According to ML-r²SCAN+rVV10, MnAl21S32 (P-4m2) has an E_form of -1.2 eV atom⁻¹.
At the ML-r2SCAN level, ScPdAgZn (F-43m) shows an E_form of -0.5 eV atom⁻¹.